At the ML-r2SCAN level, CaNiC (100) (P4₂/mmc) shows an electron work function of 2.46 eV.
According to ML-r2SCAN, Ba₃TiO₄ (112) (I4/mcm) has an electron work function of 2.25 eV.
According to ML-r2SCAN, Ba₃Al₁₀Si₂ (001) (I4/mmm) has an electron work function of 1.85 eV.
According to ML-r2SCAN, ScMnCo₄Al₂ (100) (I4₁/amd) has an electron work function of 4.39 eV.
According to ML-r2SCAN, platinum dialuminide (111) (Fm3̄m) has an electron work function of 4.19 eV.
According to ML-LDA, HfTaGe (102) (Pnma) has an electron work function of 4.28 eV.
According to ML-r2SCAN, FeGa (311̄) (C2/m) has an electron work function of 4.46 eV.
At the ML-r2SCAN level, Ta₂Ti₁₀Nb₃Au₆C₆ (111) (P4/mbm) shows an electron work function of 3.93 eV.
At the ML-r2SCAN level, Mg₃VAl₃Ge₂ (303̄1) (P6̄2m) shows an electron work function of 3.93 eV.
According to ML-r2SCAN, AcIr₃Re₂ (213̄1) (P6/mmm) has an electron work function of 3.96 eV.
According to ML-r2SCAN, Pd₄AlSb (021) (Pnma) has an electron work function of 4.62 eV.
At the ML-r2SCAN+rVV10 level, the (110) surface of LiRh3O6 (Cm) shows an electron work function of 5.67 eV.